Estimates, from a fitted model

Here we consider VZn2NO7, which has an ML-estimated Debye temperature θ_D of 337 kelvins.
Here we consider Mn2MgSr4P6, which has an ML-estimated Debye temperature θ_D of 296 kelvins.
Here we consider YGe3Co, which has an ML-estimated Debye temperature θ_D of 423 kelvins.
Here we consider YbB6Pt12, which has an ML-estimated Debye temperature θ_D of 273 kelvins.
Here we consider SiPt5Ir, which has an ML-estimated Debye temperature θ_D of 209 kelvins.
Here we consider NiLa2Ge3, which has an ML-estimated Debye temperature θ_D of 372 kelvins.
Here we consider LaCo0.9Fe0.1PO, which has an ML-estimated Debye temperature θ_D of 339 kelvins.
Here we consider TiPTaN3, which has an ML-estimated Debye temperature θ_D of 623 kelvins.
Here we consider Tb4FeSb12, which has an ML-estimated Debye temperature θ_D of 222 kelvins.
Here we consider Ti3Al0.88Ga0.12, which has an ML-estimated Debye temperature θ_D of 471 kelvins.
Here we consider Zr0.8Ni0.2P0.935, which has an ML-estimated Debye temperature θ_D of 489 kelvins.
Here we consider Co2SiW5, which has an ML-estimated Debye temperature θ_D of 401 kelvins.
Here we consider HoRbH2Se2O9, which has an ML-estimated Debye temperature θ_D of 359 kelvins.
Here we consider Co8Rh (I4/mmm), which has an ML-estimated Debye temperature θ_D of 393 kelvins.
Here we consider TaIn10B2Br16, which has an ML-estimated Debye temperature θ_D of 160 kelvins.